Machine-learning estimates, not calculations

{"compound": "polar orthorhombic hafnium oxide", "space_group": "Pca2_1", "system": "nearest-neighbor Sr_Hf–Mn_i pair", "method": "ML-estimated HSE06 hybrid DFT", "binding energy (positive if they attract) (Fermi level at the host's own trapped hole's level) [eV]": -0.12}
{"compound": "zincblende indium phosphide", "space_group": "F-43m", "system": "nearest-neighbor C_P–O_i pair", "method": "ML-estimated HSE06 hybrid DFT", "binding energy (positive if they attract) (Fermi level at mid-gap) [eV]": 0.44}
{"compound": "diamond-cubic germanium", "space_group": "Fd-3m", "system": "nearest-neighbor P_Ge–Zn_Ge pair", "method": "surrogate HSE06 hybrid DFT", "binding energy (positive if they attract) (P_Ge(+1) + Zn_Ge(-2) → P_Ge–Zn_Ge(-1)) [eV]": 0.9}
{"compound": "orthorhombic nickel monosilicide", "system": "migration of the B_Ni–Va_Ni pair", "method": "estimated r2SCAN meta-GGA", "migration barrier [eV]": 2}
{"compound": "alpha-quartz SiO2", "space_group": "P3221", "system": "vacancy of O next to interstitial Cu", "method": "ML-estimated HSE06 hybrid DFT", "binding energy (positive if they attract) (v_O(0) + Cu_i(-1) → v_O–Cu_i(-1)) [eV]": 0.89}
{"compound": "monoclinic zirconia", "system": "nearest-neighbor Ga_Zr–Va_Zr pair", "method": "ML-estimated HSE06 hybrid DFT", "binding energy (positive if they attract) (Ga_Zr(0) + v_Zr(0) → Ga_Zr–v_Zr(0)) [eV]": 1.01}
{"compound": "C", "space_group": "Fd-3m", "system": "N on C's site next to interstitial Li", "method": "surrogate HSE06 hybrid DFT", "binding energy (positive if they attract) (N_C(+1) + Li_i(+1) → N_C–Li_i(+2)) [eV]": -0.99}
{"compound": "bixbyite indium oxide", "system": "W diffusing interstitially, charge state +4", "method": "ML-estimated HSE06 hybrid DFT", "migration barrier [eV]": 1.63}
{"compound": "hexagonal lanthanum oxide", "system": "Cl diffusing interstitially, charge state +3", "method": "surrogate r2SCAN meta-GGA", "migration barrier [eV]": 1.82}
{"compound": "wurtzite aluminum nitride", "space_group": "P6_3mc", "system": "nearest-neighbor Va_N–Va_N pair", "method": "ML-estimated HSE06 hybrid DFT", "binding energy (positive if they attract) (v_N(-1) + v_N(0) → v_N–v_N(-1)) [eV]": 1.25}
{"compound": "α-alumina", "system": "nearest-neighbor Fe_Al–H_i pair", "method": "ML-HSE06 hybrid DFT", "binding energy (positive if they attract) (Fe_Al(-1) + H_i(-1) → Fe_Al–H_i(-2)) [eV]": 0.37}
{"compound": "TiO2", "space_group": "P42/mnm", "system": "Y migration by the interstitial mechanism, rutile, charge +3", "method": "surrogate r2SCAN meta-GGA", "migration barrier [eV]": 1.45}
{"compound": "SiC", "space_group": "F-43m", "system": "As migration by the vacancy mechanism, 3C, on C's site, paired with a vacancy of C, charge +1", "method": "ML-predicted r2SCAN meta-GGA", "migration barrier [eV]": 4.86}
{"compound": "diamond cubic silicon", "space_group": "Fd-3m", "system": "nearest-neighbor O_Si–Li_i pair", "method": "ML-HSE06 hybrid DFT", "remark": "shallow levels aren't counted", "transition level above valence band (+1/0) [eV]": 0.65}
{"compound": "tetragonal strontium titanate", "space_group": "I4/mcm", "system": "nearest-neighbor Fe_Ti–Mg_Sr pair", "method": "ML-estimated HSE06 hybrid DFT", "remark": "shallow levels aren't counted", "transition level below conduction band (-1/-2) [eV]": 0.28}
{"compound": "β-gallium oxide", "system": "Mn diffusing interstitially, charge state 0", "method": "ML-estimated HSE06 hybrid DFT", "migration barrier [eV]": 0.12}
{"compound": "CuAu-type In0.5Ga0.5As", "system": "nearest-neighbor La_Ga–C_i pair, an ordered alloy", "method": "ML-estimated HSE06 hybrid DFT", "binding energy (positive if they attract) (between neutral defects) [eV]": 0.34}
{"compound": "monoclinic IGZO", "space_group": "P2/m", "system": "nearest-neighbor Y_In–Va_Ga pair, an ordered alloy", "method": "estimated HSE06 hybrid DFT", "binding energy (positive if they attract) (Y_In(+1) + v_Ga(0) → Y_In–v_Ga(+1)) [eV]": 0.8}
{"compound": "2H-tungsten disulfide", "system": "nearest-neighbor Mo_W–W_i pair", "method": "ML-estimated HSE06 hybrid DFT", "remark": "shallow levels aren't counted", "transition level above valence band (+2/+1) [eV]": 0.72}
{"compound": "α-beryllium oxide", "system": "nearest-neighbor Cl_O–Li_i pair", "method": "estimated HSE06 hybrid DFT", "binding energy (positive if they attract) (Cl_O(+1) + Li_i(+1) → Cl_O–Li_i(+2)) [eV]": -0.63}
{"compound": "CaF2", "space_group": "Fm-3m", "system": "Mg on Ca's site next to Si on F's site", "method": "estimated HSE06 hybrid DFT", "remark": "shallow levels aren't counted", "transition level above valence band (+3/+1) [eV]": 4.26}
{"compound": "Rh", "space_group": "Fm-3m", "system": "He migration by the interstitial mechanism, fcc", "method": "ML-predicted r2SCAN meta-GGA", "migration barrier [eV]": 0.31}
{"compound": "zinc-blende GaAs", "space_group": "F-43m", "system": "Si on As's site next to Y on Ga's site", "method": "ML-HSE06 hybrid DFT", "binding energy (positive if they attract) (Si_As(-1) + Y_Ga(0) → Si_As–Y_Ga(-1)) [eV]": -0.12}
{"compound": "hexagonal gallium nitride", "system": "nearest-neighbor C_Ga–F_N pair", "method": "surrogate HSE06 hybrid DFT", "binding energy (positive if they attract) (Fermi level at the valence band's top) [eV]": 0.52}